Task: estimate the ML-r2SCAN meta-GGA result for a (20-1)-oriented Zr2ScTe6 surface (space group C2/m).
Answer: work function 5.38 eV

Q: What does ML-HSE06 with spin–orbit coupling give for GaAs0.125Sb0.875/Zn0.1875Mg0.8125Se on CdSe(001) (remark: this method failed a lab check)?
A: The electron barrier from the first layer into the second is 0.32 eV.

Task: estimate the ML-r2SCAN meta-GGA result for Mg6TlInN2 (space group P21/c).
Answer: bulk modulus 70 GPa

Task: estimate the ML-r2SCAN meta-GGA result for ZrSn2O6 (space group P42/mnm).
Answer: estimated band gap 2.88 eV

Task: estimate the ML-r2SCAN meta-GGA result for a single cobalt impurity atom in Zr (space group P6_3/mmc).
Answer: heat of solution from its element 1.00 eV

Q: What does ML-r2SCAN meta-GGA give for a dilute In solute in Y (space group Fm-3m)?
A: The heat of solution from its element is -1.29 eV.

Q: What does ML-r2SCAN meta-GGA give for Nb3Pt on GaN(000-1)?
A: The interface energy is 0.90 J/m².

Q: What does ML-r2SCAN+rVV10 give for MgZn2Ga8Te4As4S5 (space group P-4m2) (temperature: 300)?
A: The mean lattice thermal conductivity with one isotope of each element at 300 K by the Boltzmann equation in r2SCAN is 9.8 W/(m K).

Q: What does ML-r2SCAN meta-GGA give for Hf2Bi2Si (space group C2/m)?
A: The plasma frequency is 3.19 eV.

Q: What does an ML model of a dielectric-dependent hybrid with spin–orbit coupling give for the β-AlGaO3–β-(AlxGa1−x)2O3 (x = 0.75) heterointerface, coherently strained to (010)-oriented β-Ga2O3 (remark: this method failed a lab check)?
A: The hole barrier from the first layer into the second is 0.13 eV.

Task: estimate the ML-r2SCAN meta-GGA result for GdHoAs2Pd2 (space group R3).
Answer: shear modulus 43.6 GPa

Q: What does ML-HSE06 with spin–orbit coupling give for the In0.4375Ga0.5625As0.75P0.25–GaAs1−xSbx (x = 0.8125) heterointerface, coherently strained to (001)-oriented InAs (remark: this method failed a lab check)?
A: The hole barrier from the first layer into the second is -0.38 eV.